compound	space group	method	estimated band gap [eV]
Co₃Mg₁₀O₁₆	No. 8	ML-hybrid DFT (HSE06)	2.4